# Neural-network predictions for possibly hypothetical materials

Calculations on the Ga$_{0.1875}$Al$_{0.8125}$As/In$_{0.5}$Ga$_{0.5}$As$_{0.9375}$P$_{0.0625}$ heterojunction, coherently strained to (001)-oriented GaAs with ML-HSE06+SOC (remark: this method failed a lab check) yield a CBO (In$_{0.5}$Ga$_{0.5}$As$_{0.9375}$P$_{0.0625}$ − Al$_{0.8125}$Ga$_{0.1875}$As) of -0.54 eV.

Calculations on the Al$_{0.5625}$Ga$_{0.4375}$As$_{0.3125}$P$_{0.6875}$/Al$_{0.25}$In$_{0.75}$Sb$_{0.375}$P$_{0.625}$ heterojunction, coherently strained to (001)-oriented In$_{0.5}$Al$_{0.5}$As$_{0.0625}$P$_{0.9375}$ with ML-HSE06+SOC (remark: this method failed a lab check) yield a CBO (Al$_{0.25}$In$_{0.75}$Sb$_{0.375}$P$_{0.625}$ − Al$_{0.5625}$Ga$_{0.4375}$As$_{0.3125}$P$_{0.6875}$) of 0.07 eV.

With ML-HSE06+SOC, we obtain for In0.25Al0.25Ga0.5As/In0.3125Al0.375Ga0.3125As on GaAs(001) (remark: this method failed a lab check) a CBO (In$_{0.3125}$Al$_{0.375}$Ga$_{0.3125}$As − In$_{0.25}$Al$_{0.25}$Ga$_{0.5}$As) of 0.03 eV.

Calculations on the Zn$_{0.375}$Hg$_{0.625}$S/ZnS$_{0.5}$Se$_{0.375}$Te$_{0.125}$ heterojunction, coherently strained to (110)-oriented GaP with ML-HSE06+SOC (remark: this method failed a lab check) yield a CBO (ZnS$_{0.5}$Se$_{0.375}$Te$_{0.125}$ − Hg$_{0.625}$Zn$_{0.375}$S) of 1.23 eV.

With ML-HSE06+SOC, we obtain for AlAs/GaAs0.9375P0.0625 on GaAs(110) (remark: this method failed a lab check) a CBO (GaAs$_{0.9375}$P$_{0.0625}$ − AlAs) of -0.06 eV.

Calculations on the Al$_{0.875}$In$_{0.125}$As/InP heterojunction, coherently strained to (001)-oriented InP with ML-HSE06+SOC (remark: this method failed a lab check) yield a CBO (InP − In$_{0.125}$Al$_{0.875}$As) of -0.43 eV.

Calculations on the Ga$_{0.8125}$Al$_{0.1875}$Sb/In$_{0.3125}$Al$_{0.1875}$Ga$_{0.5}$N heterojunction, coherently strained to (0001)-oriented Al$_{0.1875}$Ga$_{0.8125}$N with ML-HSE06+SOC (remark: this method failed a lab check) yield a CBO (In$_{0.3125}$Al$_{0.1875}$Ga$_{0.5}$N − Al$_{0.1875}$Ga$_{0.8125}$Sb) of -0.29 eV.

Calculations on the Ga$_{0.875}$In$_{0.125}$As/In$_{0.1875}$Ga$_{0.8125}$As$_{0.9375}$P$_{0.0625}$ heterojunction, coherently strained to (001)-oriented GaAs with ML-HSE06+SOC (remark: this method failed a lab check) yield a CBO (In$_{0.1875}$Ga$_{0.8125}$As$_{0.9375}$P$_{0.0625}$ − In$_{0.125}$Ga$_{0.875}$As) of -0.01 eV.

Calculations on AlAs0.625P0.375/Al0.5Ga0.5P on GaAs(001) with ML-HSE06+SOC (remark: this method failed a lab check) yield a CBO (Al$_{0.5}$Ga$_{0.5}$P − AlAs$_{0.625}$P$_{0.375}$) of -0.04 eV.

With ML-HSE06+SOC, we obtain for In0.5Ga0.5As/In0.625Ga0.375As0.5625P0.4375 on GaSb(001) (remark: this method failed a lab check) a CBO (In$_{0.625}$Ga$_{0.375}$As$_{0.5625}$P$_{0.4375}$ − In$_{0.5}$Ga$_{0.5}$As) of 0.16 eV.

Calculations on the In$_{0.25}$Al$_{0.5}$Ga$_{0.25}$N/In$_{0.0625}$Al$_{0.625}$Ga$_{0.3125}$N heterojunction, coherently strained to (0001)-oriented GaN with ML-HSE06+SOC (remark: this method failed a lab check) yield a CBO (In$_{0.0625}$Al$_{0.625}$Ga$_{0.3125}$N − In$_{0.25}$Al$_{0.5}$Ga$_{0.25}$N) of 0.70 eV.

Calculations on the ZnSe$_{0.8125}$S$_{0.1875}$/GaSb$_{0.625}$As$_{0.375}$ heterojunction, coherently strained to (001)-oriented Si$_{0.75}$Ge$_{0.25}$ with ML-HSE06+SOC (remark: this method failed a lab check) yield a CBO (GaAs$_{0.375}$Sb$_{0.625}$ − ZnS$_{0.1875}$Se$_{0.8125}$) of 0.06 eV.

Calculations on the AlSb$_{0.5}$As$_{0.5}$/Si heterojunction, coherently strained to (001)-oriented ZnSe with ML-HSE06+SOC (remark: this method failed a lab check) yield a CBO (Si − AlAs$_{0.5}$Sb$_{0.5}$) of -0.47 eV.

With ML-HSE06+SOC, we obtain for the MgS/Ge$_{0.03125}$Si$_{0.96875}$ heterojunction, coherently strained to (110)-oriented GaAs (remark: this method failed a lab check) a CBO (Si$_{0.96875}$Ge$_{0.03125}$ − MgS) of -0.67 eV.

Calculations on the In$_{0.25}$Al$_{0.5}$Ga$_{0.25}$N/In$_{0.125}$Al$_{0.5}$Ga$_{0.375}$N heterojunction, coherently strained to (0001)-oriented Cd$_{0.25}$Zn$_{0.75}$O with ML-HSE06+SOC (remark: this method failed a lab check) yield a CBO (In$_{0.125}$Al$_{0.5}$Ga$_{0.375}$N − In$_{0.25}$Al$_{0.5}$Ga$_{0.25}$N) of 0.28 eV.

With ML-HSE06+SOC, we obtain for the In$_{0.0625}$Ga$_{0.9375}$P$_{0.5625}$Sb$_{0.4375}$/Zn$_{0.875}$Hg$_{0.125}$Se heterojunction, coherently strained to (001)-oriented GaAs (remark: this method failed a lab check) a CBO (Hg$_{0.125}$Zn$_{0.875}$Se − In$_{0.0625}$Ga$_{0.9375}$P$_{0.5625}$Sb$_{0.4375}$) of -0.49 eV.

Calculations on Al0.6875Ga0.3125As0.5P0.5/GaP on GaAs(001) with ML-HSE06+SOC (remark: this method failed a lab check) yield a CBO (GaP − Al$_{0.6875}$Ga$_{0.3125}$As$_{0.5}$P$_{0.5}$) of -0.01 eV.

Calculations on the In$_{0.0625}$Ga$_{0.9375}$As$_{0.625}$P$_{0.375}$/AlAs$_{0.5}$P$_{0.4375}$Sb$_{0.0625}$ heterojunction, coherently strained to (110)-oriented Ge with ML-HSE06+SOC (remark: this method failed a lab check) yield a CBO (AlAs$_{0.5}$P$_{0.4375}$Sb$_{0.0625}$ − In$_{0.0625}$Ga$_{0.9375}$As$_{0.625}$P$_{0.375}$) of -0.11 eV.

With ML-HSE06+SOC, we obtain for In0.375Ga0.625As0.75P0.25/AlP on Ge(110) (remark: this method failed a lab check) a CBO (AlP − In$_{0.375}$Ga$_{0.625}$As$_{0.75}$P$_{0.25}$) of -0.04 eV.

Calculations on In0.6875Ga0.3125As/In0.5Al0.5As on InP(110) with ML-HSE06+SOC (remark: this method failed a lab check) yield a CBO (In$_{0.5}$Al$_{0.5}$As − In$_{0.6875}$Ga$_{0.3125}$As) of 0.57 eV.

Calculations on In0.125Ga0.875As/Si0.75Ge0.25 on Ge(110) with ML-HSE06+SOC (remark: this method failed a lab check) yield a CBO (Si$_{0.75}$Ge$_{0.25}$ − In$_{0.125}$Ga$_{0.875}$As) of -0.16 eV.

With ML-HSE06+SOC, we obtain for the GaSb$_{0.625}$As$_{0.375}$/Al$_{0.8125}$In$_{0.1875}$As heterojunction, coherently strained to (001)-oriented In$_{0.625}$Al$_{0.375}$As (remark: this method failed a lab check) a CBO (In$_{0.1875}$Al$_{0.8125}$As − GaAs$_{0.375}$Sb$_{0.625}$) of 0.23 eV.

With ML-HSE06+SOC, we obtain for the GaSb$_{0.5625}$As$_{0.4375}$/Ga$_{0.9375}$In$_{0.0625}$As heterojunction, coherently strained to (110)-oriented Ge (remark: this method failed a lab check) a CBO (In$_{0.0625}$Ga$_{0.9375}$As − GaAs$_{0.4375}$Sb$_{0.5625}$) of -0.07 eV.

With ML-HSE06+SOC, we obtain for the AlSb$_{0.3125}$As$_{0.6875}$/MgTe$_{0.375}$S$_{0.625}$ heterojunction, coherently strained to (001)-oriented InP (remark: this method failed a lab check) a CBO (MgS$_{0.625}$Te$_{0.375}$ − AlAs$_{0.6875}$Sb$_{0.3125}$) of 0.19 eV.